Surrogate-model predictions for real and hypothetical materials (not calculations)

We ran ML-DFT (r2SCAN) on triclinic La₅CuTi₂O₇S₅ [P1] and found that its K0 is 100 GPa.
We ran ML-hybrid DFT (HSE06) on Co on Mo's site in Sr2CaMoO6 [P21/c] (remark: further charges may be stable) and found that its (+1/0) donor level above the valence band is 0.71 eV.
We ran ML-DFT (r2SCAN) on the neutral point defect Va_Al in hexagonal InGe₂Al₃ [P6/mmm] (Al-rich) and found that its defect formation energy is 0.25 eV.
When tetragonal LiAg₂AsS₄ [I4̄2m] is calculated with ML-DFT (r2SCAN), the rigidity modulus is 13.2 GPa.
We ran ML-r2SCAN+rVV10 on a dilute Ge solute in As [Cmce] and found that its impurity solution energy relative to its pure element is 0.24 eV.
When a single Li ↔ Ga site swap in hexagonal Li₂Ga₃ [P6₃/mmc] (charge: 0) is calculated with ML-DFT (r2SCAN), the total energy change on exchanging the positions of two nearby atoms is 0.58 eV.
When a Ca(100)/RbHoSe₂(101̄4) stack is calculated with ML-r2SCAN+rVV10 (remark: this method failed a lab check), the work of separation is 0.60 J m-2.
We ran ML-DFT (r2SCAN) on the (001) surface of SrLi3CaPaS6 [C2/m] (from the bulk band edges) and found that its IP is 4.88 eV.
We ran ML-DFT (r2SCAN) on CaAu₅/InGaAs₂(001) and found that its interfacial energy γ is 0.17 J m-2.
We ran ML-r2SCAN+rVV10 on glassy Ni₅₅H₄₅ (ρ = 1.680 g/cm³) (remark: a learned potential made the glass) and found that its elastic modulus (E) is 86 GPa.
When V₂AlC/InGaAs₂(001) is calculated with ML-r2SCAN with HSE06 band edges (remark: this method failed a lab check), the electron barrier height is -0.18 eV.
When a (411)-oriented cubic La₆Ni₆P₁₆S surface [I4̄3m] is calculated with ML-DFT (r2SCAN), the E_vac − EF is 4.01 eV.